compound, space group, system, method, γ_surf [J/m²]
Sr3SiO, Pm-3m, (110) surface plane, ML-PBEsol, 0.7